ML estimates for known or invented materials (not simulated directly):

With ML-r²SCAN, we obtain for ScTi4Si3 (space group P4mm) an interband ε2 (2 eV) of 19.9.

With ML-r²SCAN, we obtain for RhSn2Co4VTi9 (space group P-62m, no. 189) an interband ε2 (2 eV) of 25.4.

With ML-r²SCAN, we obtain for Ru3Zn3Nb15Mn13 (space group Pm, no. 6) an interband ε2 (2 eV) of 30.6.

With ML-r²SCAN, we obtain for BaNi2P4 (space group Fddd) an interband ε2 (2 eV) of 12.3.

With ML-r²SCAN, we obtain for PdRh5V6 (space group P2/m, no. 10) an interband ε2 (2 eV) of 37.4.

With ML-r²SCAN, we obtain for Al4PdNi (space group I4/mcm, no. 140) an interband ε2 (2 eV) of 11.0.

Calculations on PdCo2Nb (space group R-3m, no. 166) with ML-r²SCAN yield an interband ε2 (2 eV) of 42.4.

Calculations on Pd3BaSi5 (space group Cm, no. 8) with ML-r²SCAN yield an interband ε2 (2 eV) of 18.1.

Calculations on Au4ScCe (space group F-43m, no. 216) with ML-r²SCAN yield an interband ε2 (2 eV) of 15.5.

Calculations on Sn2NiAl2Hf3C (space group Cmm2, no. 35) with ML-r²SCAN yield an interband ε2 (2 eV) of 21.3.

With ML-r²SCAN, we obtain for IrGaDy3 (space group P21/m, no. 11) an interband ε2 (2 eV) of 17.9.

Calculations on Sr3La3Ag2 (space group Cmmm) with ML-r²SCAN yield an interband ε2 (2 eV) of 12.0.